Machine-learning estimates, not calculations

Formula; Method; Remark; Work of separation [J/m²]
PtCoO2(0001) [R-3m]/Nb2Se3(10-1) [P21/m] stack; ML-estimated r2SCAN+rVV10; -; 2.78
Zr(0001) on Ga2O3(100) (β-gallia structure); ML-estimated r2SCAN+rVV10; this method failed a lab check: a work of adhesion's change between two substrates; 2.15